Estimates from a network trained on simulations for real and hypothetical materials.

Ir₄La₃Sc₇ (001) surface in C2/m, No. 12 by an ML model of the study of adsorption in HSE06 (starting from r2SCAN+rVV10's structures) => O adsorption energy (HSE06) -3.0 eV
Bi₂CrI₂Ir (001) surface in P2₁, No. 4 by ML-RPBE => E_ads(H) from RPBE 0.1 eV
GaNd₂Ni₂ (011) surface in Immm, No. 71 by ML-RPBE => E_ads(C) from RPBE 1.9 eV
Li2Mg3Si2 in R3m, (10-11) surface by an ML model of the study of adsorption in HSE06+D4 (starting from r2SCAN's structures) => adsorption energy ΔE_S calculated with HSE06+D4 -1.9 eV
AlCu₅Ge (001) surface in P4/mmm, No. 123 by ML-RPBE => E_ads(H) from RPBE 0.0 eV
Al₅HfRh (201) surface in P4/mmm, No. 123 by ML-r2SCAN => energy of adsorption of NH₃ (r²SCAN meta-GGA) -1.2 eV
Ca₆Pt₅ (001) surface in I4/mmm, No. 139 by an ML model of the study of adsorption in HSE06+D4 (starting from r2SCAN's structures) => OH adsorption energy (HSE06+D4) -1.6 eV
Hf₂RuZn (001) surface in C2, No. 5 by an ML model of the study of adsorption in HSE06 (starting from r2SCAN+rVV10's structures) => energy of adsorption of CO from the Heyd–Scuseria–Ernzerhof (HSE06) functional -2.4 eV
NpScTa2C4 in R3m, (01-18) surface by an ML model of the study of adsorption in HSE06 (starting from r2SCAN's structures) => N adsorption energy (HSE06) -1.0 eV
Mo₂ReY (110) surface in Fm3̄m, No. 225 by ML-r2SCAN => ΔE_F* (r2SCAN) -2.3 eV
Ba2Ni2In in Cmmm, (010) surface by an ML model of the study of adsorption in HSE06+D4 (starting from r2SCAN's structures) => OH adsorption energy (HSE06+D4) -1.6 eV
AlPd₃Zn₃ (010) surface in Cmcm, No. 63 by ML-RPBE => E_ads(O) from RPBE 0.5 eV